# Surrogate-model predictions for real and hypothetical materials (not first-principles results)

Within ML-DFT (r2SCAN), Zr3NiGa2ZnAl2 (Amm2, orthorhombic) is found to have an unscreened plasma frequency of 2.4 eV.

The (11-22) surface plane of LiAlW2N4 (P-3m1, trigonal) was studied in ML-DFT (r2SCAN), where its E_vac − E_VBM equals 3.7 eV.

The (114) surface plane of Be2AlSbTe2 (Pmmm, orthorhombic) was studied in ML-r2SCAN+rVV10, where its surface energy σ equals 0.5 J/m².

V on Cu's site in BaCu2O2Cl2 (P21/c) was studied in ML-DD-RSH-CAM (remark: further charges may be stable), where its acceptor level (0/-) above E_v equals 4.0 eV.

Within ML-TASK, YTiNbO6 (P312, trigonal) is found to have an estimated VBM–CBM gap of 4.0 eV.

MgS0.5Se0.25Te0.25/In0.5Ga0.5As grown on GaSb(001) was studied in ML-HSE06 + spin-orbit coupling (remark: this method failed a lab check), where its hole barrier from MgS0.5Se0.25Te0.25 into In0.5Ga0.5As equals -1.3 eV.

Within ML-r2SCAN+U, with HSE06's ε∞, Cr3Si2W5O25 (Pna21) is found to have a static relative permittivity of 13.

a-Si19B29Te52 (at.%) was studied in ML-r2SCAN+rVV10 (remark: a learned potential made the glass), where its modulus of elasticity equals 29 GPa.

Within ML-r2SCAN with HSE06 band edges, a V2C/Si(100) Schottky contact, with interfacial Al (remark: this method failed a lab check) is found to have a barrier height Φ_Bn of 0.5 eV.

CaMg3V8O24 (P-31m, trigonal) (temp. 300 K) was studied in ML-DFT (r2SCAN), where its κ_L (isotopically pure) equals 2.5 W/(m·K).

Within ML-r2SCAN+rVV10 with HSE06 band edges, Ca3WO6(010) with a TiSi2(010) [Cmcm] overlayer (remark: this method failed a lab check) is found to have a barrier height Φ_Bn of 0.4 eV.

P vacancy in BeMgSi2P4 (I-4) was studied in ML-DD-RSH-CAM (remark: further charges may be stable), where its donor level (+/0) above E_v equals 1.1 eV.

MoNi9Zn2 (P4/mmm, tetragonal) was studied in ML-DFT (r2SCAN), where its bulk modulus B_0 equals 212 GPa.

Within ML-r2SCAN+rVV10 with HSE06 band edges, Fm-3m Al(111) on I-42m Cu2WS4(001) (remark: this method failed a lab check) is found to have a barrier height Φ_Bn of 0.5 eV.

BaO(001) (rock salt structure) with a Ca(111) overlayer was studied in ML-r2SCAN+rVV10 (remark: this method failed a lab check), where its ideal work of separation equals 0.7 J/m².

The (10-10) surface of Ta3Te4 (P63/m) was studied in ML-RPBE, where its adsorption energy of CO calculated with the RPBE functional equals -2.2 eV.

Cu2SiSe2S (Cmc2_1, orthorhombic) was studied in ML-hybrid DFT (HSE06), where its estimated VBM–CBM gap equals 1.8 eV.

Within ML-r2SCAN with hybrid band edges, a-Mg0.9Al0.1O1.05 on a GaN substrate (remark: a learned potential made the glass; this method failed a lab check) is found to have a conduction-edge offset (barrier for electrons) of 1.1 eV.

NaCd2GaF8 (Cmmm) was studied in ML-DFT (r2SCAN), where its effective mass of a hole (m*_h) equals 4 mₑ.

Within ML-r2SCAN+rVV10, a film of Pd2B(110) on AgLaOS(001) (remark: this method failed a lab check) is found to have an ideal work of separation of 1.9 J/m².

The (11-20) surface plane of LaGdO3 (P6_3cm, hexagonal) was studied in ML-r2SCAN+rVV10, where its E_vac − E_VBM equals 5.0 eV.

The Mg(Cu) defect in CuInSeS (Cc, monoclinic) (under the most favorable growth conditions for the defect) was studied in ML-r2SCAN with HSE06 band edges (remark: further charges may be stable), where its midgap formation energy equals 0.2 eV.

Within ML-r2SCAN+rVV10, Ba9In3Se4S8Cl3 (P-31c) is found to have an effective mass of a hole (m*_h) of 4 mₑ.

R-3m SrNiF6(10-10) on F-43m CdSe(110) was studied in ML-r2SCAN+rVV10 (remark: this method failed a lab check), where its ideal work of separation equals 0.6 J/m².

Ba2MgCuSb2F14 (R3, rhombohedral) was studied in ML-DFT (r2SCAN), where its E_form equals -3.1 eV/atom.

Within ML-r2SCAN+rVV10, a-Nb2O5–Ta2O5–ZrO2–Y2O3 (32.8 mol% Nb2O5, 22.4 mol% Ta2O5, 40 mol% ZrO2, 4.8 mol% Y2O3) (remark: a learned potential made the glass) is found to have a formation energy E_f of -3.1 eV/atom.

LaTi6N5O10 (Cm, monoclinic) was studied in ML-DFT (r2SCAN), where its bulk modulus B_0 equals 148 GPa.

BaFeF5 (P2_1/c, monoclinic) was studied in ML-r2SCAN+U and HSE06, where its static relative permittivity equals 10.

Within ML-r2SCAN+rVV10 with HSE06 band edges, AgAlTe2(110) with a PtCoO2(0001) overlayer (remark: this method failed a lab check) is found to have a barrier height Φ_Bn of 1.0 eV.

In3AsS3 (Cm, monoclinic) was studied in ML-DFT (r2SCAN), where its high-frequency dielectric constant ε_∞ equals 6.8.

The (110) surface plane of Ag2PbZn (P4/mmm, tetragonal) was studied in ML-r2SCAN+rVV10, where its work function Φ equals 4.3 eV.

SrNi7C32O32 (R3, rhombohedral) was studied in ML-r2SCAN+rVV10, where its effective mass of a hole (m*_h) equals 14 mₑ.